Machine-learning estimates, not calculations

I222 Ag2BaSnSe4(001) on P-421m AgYTe2(100) was studied in ML-predicted r²SCAN+rVV10, where its interface separation energy equals 0.51 J/m².
Within ML-predicted r²SCAN+rVV10, CuAu(101) on B-ended TiB2(0001) (aluminium diboride structure) (remark: this method has passed no lab check, and failed one on pairs that react) is found to have a work of interfacial separation per unit area of 3.31 J/m².
Within ML-predicted r²SCAN+rVV10, tetragonal Nb$_{5}$Te$_{4}$(100)/pyrochlore bismuth iridate (110) is found to have an interface separation energy of 1.54 J/m².
Within ML-predicted r²SCAN+rVV10, P21/m ZrTe3(001) on I4/mmm Ba2ZrO4(001) (remark: this method failed a lab check: work of separation) is found to have an interface separation energy of 0.43 J/m².
rutile ruthenium dioxide (100)/cubic cadmium fluoride (111) was studied in ML-predicted r²SCAN+rVV10 (remark: this method failed a lab check: work of separation), where its interface separation energy equals 0.95 J/m².
Sb(0001) on ThO2(110) (fluorite structure) was studied in ML-predicted r²SCAN+rVV10 (remark: this method failed a lab check: a work of adhesion's change between two substrates), where its work of interfacial separation per unit area equals 0.49 J/m².
monoclinic Ni$_{3}$Sn$_{4}$(001)/hexagonal rhenium(0001) was studied in ML-predicted r²SCAN+rVV10, where its interface separation energy equals 3.26 J/m².
tetragonal cobalt distannide (100)/cubic ScPt(110) was studied in ML-predicted r²SCAN+rVV10, where its interface separation energy equals 1.93 J/m².
Within ML-predicted r²SCAN+rVV10, hexagonal thulium(0001)/orthorhombic FeAl$_{3}$Si$_{2}$(001) is found to have an interface separation energy of 3.29 J/m².
Within ML-predicted r²SCAN+rVV10, R-3m HgIn(10-14) on P4/nmm AcOCl(001) (remark: this method failed a lab check: work of separation) is found to have an interface separation energy of 0.31 J/m².
Within ML-predicted r²SCAN+rVV10, Fm-3m HfC(100) on R-3c Ga2O3(01-12) (remark: this method failed a lab check: work of separation) is found to have an interface separation energy of 1.37 J/m².
Within ML-predicted r²SCAN+rVV10, hcp thallium(10$\bar{1}$0)/zircon-type hafnium silicate (100) (remark: this method failed a lab check: work of separation) is found to have an interface separation energy of 0.52 J/m².